amorphous Al45Si32Hf23 was studied in ML-r2SCAN (remark: a learned potential made the glass; the modulus is about 15% above a fully relaxed glass's), where its elastic modulus equals 122 GPa. Within ML-r²SCAN with HSE06 band edges, the interface between ScB12 and SiGe(110) (remark: this method failed a lab check) is found to have an n-type SBH of 0.61 eV. Within ML-r²SCAN+U+rVV10, Cl24MgMnV10 [Imm2] is found to have an electron effective mass of 16.4 m_0. Within ML-r2SCAN, La10YHfZn9Ir8 [Imm2] is found to have an estimated E_gap of 0.00 eV. Ag3Hf8Ir2Pt3 [Pm-3m] was studied in ML-PBEsol, where its elastic shear modulus equals 41.3 GPa. Within ML-r2SCAN, the neutral Ti vacancy in CuPSiTi [P4/nmm] (in the titanium-rich limit) is found to have a ΔEf of 3.40 eV. Pb in the Au matrix (T = 400 K) was studied in ML-r2SCAN, where its GB segregation free energy equals -0.51 eV. Within ML-r2SCAN, SnTe8Ti4 [R-3m] is found to have an elastic shear modulus of 21.3 GPa.